| compound | symmetry | case | method | formation energy E_f [eV] |
|---|---|---|---|---|
| LiSTe2 | C2/c, monoclinic | neutral sulfur monovacancy, S-rich | ML-DFT-r2SCAN | 0.48 |